Surrogate-model predictions

4H-SiC (P63mc), Si on C's site next to a vacancy of C
functional: estimated HSE06
binding energy of the complex (energy released on pairing) for neutral pair from neutral constituents: 1.21 eV

monoclinic HfO2 (P21/c), Fe on Hf's site next to Sn on Hf's site
functional: ML-HSE06
binding energy of the complex (energy released on pairing) for neutral pair from neutral constituents: 0.04 eV

Al2O3 (C2/m), Nb migration by the vacancy mechanism, θ-phase, on Al's site, paired with a vacancy of Al, charge -1
functional: ML-estimated r²SCAN
migration barrier: 2.86 eV

hexagonal boron nitride, Cu$_{\mathrm{i}}$ migration, singly negative
functional: estimated HSE06
migration barrier: 0.13 eV

monoclinic gallium oxide, B–Zr complex (B$_{\mathrm{Ga}}$–Zr$_{\mathrm{Ga}}$)
functional: ML-estimated HSE06
binding energy of the complex (energy released on pairing) for (B$_{\mathrm{Ga}}$–Zr$_{\mathrm{Ga}}$)$^{+}$ from B$_{\mathrm{Ga}}^{0}$ + Zr$_{\mathrm{Ga}}^{+}$: 0.19 eV